Machine-learning estimates, not calculations

When the fcc Pb(100)/half-Heusler TmNiSb(110) interface is calculated with ML-estimated r2SCAN+rVV10 (remark: this method failed a lab check: work of separation), the separation work is 1.4 J/m².

When the cubic K2Se(111)/γ-AgI(100) interface is calculated with ML-estimated r2SCAN+rVV10, the separation work is 0.5 J/m².

When I41/amd Sn(100) on P63mc PbI2(0001) [4H polytype] is calculated with ML-estimated r2SCAN+rVV10 (remark: this method failed a lab check: work of separation), the separation work is 0.2 J/m².

We ran ML-estimated r2SCAN+rVV10 on the tetragonal FePt(001)/cubic SrHg(100) interface and found that its separation work is 2.9 J/m².

When the fcc Ni(111)/orthorhombic PtSi(011) interface is calculated with ML-estimated r2SCAN+rVV10, the separation work is 3.5 J/m².

When the cubic YB12(100)/cubic La(100) interface is calculated with ML-estimated r2SCAN+rVV10, the separation work is 3.4 J/m².

We ran ML-estimated r2SCAN+rVV10 on the AuCu3-type TmIn3(111)/chalcopyrite CuInTe2(103) interface (remark: this method failed a lab check: work of separation) and found that its separation work is 1.1 J/m².

When P-62m Pd2Si(10-10) on P213 CoSi(111) is calculated with ML-estimated r2SCAN+rVV10, the separation work is 3.8 J/m².

We ran ML-estimated r2SCAN+rVV10 on the sodalite-type Ca4Al6O13(100)/tetragonal Sr2ZnN2(001) interface and found that its separation work is 1.5 J/m².

When the tetragonal Zr5Te4(100)/orthorhombic Li2PdO2(001) interface is calculated with ML-estimated r2SCAN+rVV10 (remark: this method failed a lab check: work of separation), the separation work is 0.6 J/m².

We ran ML-estimated r2SCAN+rVV10 on the cubic TiN(100)/InSe(0001) (P-6m2) interface (remark: this method failed a lab check: work of separation) and found that its separation work is 0.5 J/m².

We ran ML-estimated r2SCAN+rVV10 on the L12 ThRh3(111)/fcc Al(110) interface and found that its separation work is 3.6 J/m².